B4CaY [I-4m2] was studied in ML-r²SCAN, where its room-temperature resistivity equals 22 μΩ·cm.

Within ML-r²SCAN, Au4La [I4/mmm] is found to have a room-temperature resistivity of 26 μΩ·cm.

Within ML-r²SCAN, BiCe2Te [R-3m] is found to have a room-temperature resistivity of 40 μΩ·cm.

Within ML-r²SCAN, ScZn2 [Imma] is found to have a room-temperature resistivity of 27 μΩ·cm.

Pt5InSi [P4/mmm] was studied in ML-PBEsol+SOC, where its room-temperature resistivity equals 19 μΩ·cm.

In2Mg3 [P6_3/mmc] was studied in ML-r²SCAN, where its room-temperature resistivity equals 15 μΩ·cm.

LaZr3N4 [Pm-3m] was studied in ML-GGA-PBEsol, where its room-temperature resistivity equals 21 μΩ·cm.

Within ML-r²SCAN, Nb9Co4Ge [I4/mcm] is found to have a room-temperature resistivity of 149 μΩ·cm.

Within ML-r²SCAN, MgNi2 [Pnma] is found to have a room-temperature resistivity of 12 μΩ·cm.

IrNiTh2 [P2_1/m] was studied in ML-GGA-PBEsol, where its room-temperature resistivity equals 16 μΩ·cm.

C3Pt2V4 [P-3m1] was studied in ML-GGA-PBEsol, where its room-temperature resistivity equals 27 μΩ·cm.

Within ML-r²SCAN, As4Be16Co3Ru [R3m] is found to have a room-temperature resistivity of 36 μΩ·cm.

Within ML-r²SCAN, Ba2Ir3PtSb4 [P-4m2] is found to have a room-temperature resistivity of 46 μΩ·cm.

BiNiSi [Pnma] was studied in ML-r²SCAN, where its room-temperature resistivity equals 31 μΩ·cm.

La2Pr3Ni2Sn13 [Fm-3m] was studied in ML-r²SCAN, where its room-temperature resistivity equals 48 μΩ·cm.

La14Co3Pt6 [P6222] was studied in ML-r²SCAN, where its room-temperature resistivity equals 233 μΩ·cm.

Within ML-PBEsol+SOC, Cr7Mg7W6 [R-3] is found to have a room-temperature resistivity of 78 μΩ·cm.

O4Sc3 [R-3m] was studied in ML-PBEsol+SOC, where its room-temperature resistivity equals 63 μΩ·cm.

Within ML-PBEsol+SOC, Al2Fe3V [Cmmm] is found to have a room-temperature resistivity of 47 μΩ·cm.

AgCuO8Pt6 [Pm-3] was studied in ML-r²SCAN, where its room-temperature resistivity equals 16 μΩ·cm.

Bi14Hf31N25Sr [P-6m2] was studied in ML-r²SCAN, where its room-temperature resistivity equals 51 μΩ·cm.

ReSi2V5 [P-4m2] was studied in ML-r²SCAN, where its room-temperature resistivity equals 66 μΩ·cm.

Pd3Sc [Pm-3m] was studied in ML-r²SCAN, where its room-temperature resistivity equals 10 μΩ·cm.

Within ML-GGA-PBEsol, DyCo4B [P6/mmm] is found to have a room-temperature resistivity of 34 μΩ·cm.

Co3Zn2Ga [P-6m2] was studied in ML-r²SCAN, where its room-temperature resistivity equals 14 μΩ·cm.

Within ML-GGA-PBEsol, AuBeSiN [P-3m1] is found to have a room-temperature resistivity of 17 μΩ·cm.

Ga6Ni7RuY [Fmm2] was studied in ML-GGA-PBEsol, where its room-temperature resistivity equals 37 μΩ·cm.

Within ML-GGA-PBEsol, Ni12O7Sr2 [P-6] is found to have a room-temperature resistivity of 100 μΩ·cm.

Within ML-r²SCAN, NdRhSi2 [Cmcm] is found to have a room-temperature resistivity of 30 μΩ·cm.

Within ML-r²SCAN, Ba3C8Mo4Y9 [Pmmn] is found to have a room-temperature resistivity of 101 μΩ·cm.

Within ML-r²SCAN, Ga3Li8Ni2Si [Cm] is found to have a room-temperature resistivity of 18 μΩ·cm.

TiGaSn [Cmcm] was studied in ML-r²SCAN, where its room-temperature resistivity equals 25 μΩ·cm.